Crystal, Symmetry, Functional, Result
SbCuPo2O8, P1, ML-r²SCAN, electron polaron binding 136 meV
rhombohedral K₂TlScF₆, R3̄, ML-r²SCAN, hole mass (along c) 2.32 m_e
ScCuPtIn, I-4m2, ML-r²SCAN, sunlight absorbed by an opaque piece 42.4 %
orthorhombic YFe₅Si₂, Immm, ML-r²SCAN, elastic constant (C44) 76.8 GPa
Zr6FeGa5, Immm, ML-r²SCAN, Debye temperature 297 K
GeMnO2, C2/m, ML-r2SCAN+U, distance to the next valence band of its spin 0.308 eV
tetragonal MnNbAlPt₆Au, P4̄m2, ML-r²SCAN, spin polarisation of current 11 %
monoclinic Ac₄N₂Se₂S, C2/m, ML-r2SCAN+rVV10, isochoric specific heat at 298 K 0.188 J/(g K)